A machine-learned model estimated all of the following values to approximate the stated functional; they are not calculations or measurements. Some random noise has been added.

Turning to the Bi_{O}-Co_{i} complex in ferroelectric orthorhombic hafnium oxide, the ML-estimated HSE06 Eb (energy cost of separating the pair) for neutral pair from neutral constituents amounts to 3.12 eV.
[ML-estimated HSE06] The binding energy of the complex (positive = bound) for neutral pair from neutral constituents for an Ag-for-N substitution adjacent to a Bi-for-Si substitution in sinoite (N2OSi2) is 6.80 eV.
At the ML-estimated HSE06 level, the binding energy of the complex for neutral pair from neutral constituents (isolated defects minus complex) for a Zn vacancy defect neighboring interstitial Mo (v_Zn–Mo_i) in zinc-blende ZnS is about 5.73 eV.
With ML-estimated HSE06, the E_bind for neutral defects (> 0 is attractive) for a pair made of a P dopant on an O site and vanadium at an interstitial site in rhombohedral lanthanum aluminium oxide (#167) is about 4.0 eV.
Next is interstitial S next to interstitial vanadium in α-quartz SiO2 (P3221), where ML-estimated HSE06 puts the binding energy of the complex (positive means attraction) for neutral pair from neutral constituents at about 5.0 eV.
With the ML-estimated HSE06 functional, the association energy for neutral defects (energy released on pairing) for a pair made of substitutional Ag on the Si site and substitutional Pd on the Si site in zinc blende silicon carbide works out to 0.9 eV.
Within the ML-estimated HSE06 approximation, the binding energy (positive if they attract) (between neutral defects) for the tungsten-tantalum pair (W_i–Ta_i) in cubic AsGa takes the value about 1.4 eV.
For a system consisting of a vacancy of Sn next to Te on O's site in alpha-SnO (P4/nmm), the ML-estimated HSE06 pair binding energy (positive = bound) for neutral pair from neutral constituents is 0.7 eV.
For a system consisting of a complex of interstitial Na and Te replacing Sb in gallium(III) antimonide, the ML-estimated HSE06 pairing energy (neutral defects, energy released on pairing) is about 0.4 eV.
This section concerns the As–F complex (As_N–F_i) in hexagonal BN, whose binding energy (positive if they attract) (between neutral defects) in ML-estimated HSE06 is 1.4 eV.
With exchange and correlation described by ML-estimated HSE06, the binding energy of the complex for neutral pair from neutral constituents (isolated defects minus complex) for a vacancy of N next to Br on N's site in wurtzite GaN (P63mc) is 1.73 eV.
ML-estimated HSE06 puts the association energy (energy released on pairing, with all species neutral) for an extra N atom on the monolayer next to an added Co atom on top of the layer in single-layer WS2 at 2.4 eV.
In the ML-estimated HSE06 description of the fluorine–chlorine complex (F_i–Cl_i) in rutile germanium dioxide (P42/mnm), the pairing energy for neutral defects (positive if bound) is about 2.4 eV.
Applied to a vacancy–Co defect pair (VBe–CoBe) in bromellite (beryllium oxide), ML-estimated HSE06 gives the binding energy (neutral defects, positive means attraction) as 7.3 eV.
Estimated pair binding energy (energy released on pairing) for neutral defects for a Ca–P defect pair (Ca_{Si}–P_{O}) in zircon-type ZrSiO4 (ML-estimated HSE06): 5.36 eV.
